These notes report only estimates from a machine-learned model of what the named methods would give, not calculations or measurements. Some random noise has been added.

The value we adopt for the ML-r2SCAN relaxed interfacial work of separation of Ni(111) in contact with Hf-ended SrHfO3(101) (orthorhombic perovskite structure) across an interface containing 8.3e14 F atoms per square centimetre (remark: not checked against measurements) is about 0.82 J/m².
The separation energy per unit area (after relaxation, impurity kept on the side that minimizes the energy) for the Cr(110)/N-ended tungsten carbide-type TaN(0001) junction incorporating Mg at 0.46 monolayer coverage (remark: this method has passed no lab check, and failed one on pairs that react), according to ML-r2SCAN+rVV10, is 2.54 J/m2.
According to ML-r2SCAN+rVV10, the work of adhesion (energy per area to part the interface into relaxed surfaces, leaving the impurity where the energy is lower) for TiN(001) bonded to β-YF3-type YF3(010) with H at 0.62 monolayer coverage in between (remark: this method failed a lab check: a work of adhesion's change between two substrates) equals 0.2 J/m².
Here the impurity-modified work of separation for K(110) on rock salt-type TiN(110) with 12.3 B atoms per square nanometre where the two meet (remark: this method has passed no lab check, and failed one on pairs that react) is given by ML-r2SCAN+rVV10 as 1.6 J/m².
Estimated relaxed work of separation (cost per unit area of detaching the film, with the impurity on the more favourable face) for the Ag(001)-on-IrO2(101) (rutile structure) interface carrying a sheet density of 3.1e14 S atoms per cm² (remark: this method has passed no lab check, and failed one on pairs that react) (ML-r2SCAN+rVV10): about 1.4 J/m2.
With the ML-r2SCAN+rVV10 functional, the relaxed separation work (lower of the values for leaving the impurity on the film or on the substrate) for a layer of AgMg(110) on a substrate of rutile-type IrO2(100) with 8.3 atoms/nm² of S sandwiched between them (remark: this method has passed no lab check, and failed one on pairs that react) works out to 1.75 J/m².
Within ML-r2SCAN, the film-substrate work of separation (including relaxation, with the impurity remaining on the surface where it is more stable) for Co-ended CoSi(111) (FeSi structure) covered first with O at a dose of 1.4e15 cm^-2 and then with Fe(110) (remark: not checked against measurements) comes to 1.55 J/m².
For the relaxed film-substrate work of separation for an overlayer of Pb(111) on AlPO4(10-12) (berlinite structure) with 3/4 ML of O at the buried interface (remark: this method failed a lab check: a work of adhesion's change between two substrates), the ML-r2SCAN+rVV10 value is about 0.5 J/m².
For Ga(010) on FeB-type TiSi(001) with 2.5 atoms of O per square nanometre trapped beneath the film (remark: not checked against measurements), the ML-r2SCAN work of adhesion (energy per area to part the interface into relaxed surfaces, leaving the impurity where the energy is lower) is 1.0 J/m2.
The short answer is that the ML-r2SCAN+rVV10 relaxed work of separation (cost per unit area of detaching the film, with the impurity on the more favourable face) for a layer of Pt(001) on a substrate of Sr-ended orthorhombic perovskite-type SrHfO3(101) with 3.0e14 Cl atoms per square centimetre sandwiched between them (remark: this method failed a lab check: a work of adhesion's change between two substrates) is 0.7 J/m².
[ML-r2SCAN] The separation energy per unit area (after relaxation, impurity kept on the side that minimizes the energy) for Na(110) deposited over 7.6e14 Cl atoms per square centimetre on N-ended TaN(11-21) (ε-TaN structure) (remark: not checked against measurements) is about 1.2 J/m2.
In this work, the relaxed work of adhesion for Be(0001) on NiSi2(110) (fluorite structure) with O at a dose of 1.2e15 cm^-2 between them (remark: this method has passed no lab check, and failed one on pairs that react) at the ML-r2SCAN+rVV10 level is about 0.73 J/m2.
Applied to In(101) deposited over 7.9 atoms/nm² of B on polar orthorhombic hafnia-type HfO2(100) (remark: not checked against measurements), ML-r2SCAN gives the work of separation (relaxed separated slabs minus the joined interface, per unit area, with the impurity on its preferred side) as 0.63 J/m2.
